A fitted model's guesses for real and hypothetical materials (not first-principles results)

CuPd in R3̄m, rhombohedral, (011̄2) face by ML-RPBE → adsorption energy of H by RPBE -0.3 eV
MnTi2Ge3 in Cmmm, (110) surface by ML-r²SCAN → adsorption energy of S by r2SCAN -2.0 eV